| Compound | Symmetry | Method | Predicted derivative of the band gap with respect to ln V [eV] |
|---|---|---|---|
| monoclinic C14F14Br2N4Pb | P2/c | ML-r²SCAN+rVV10 | 0.63 |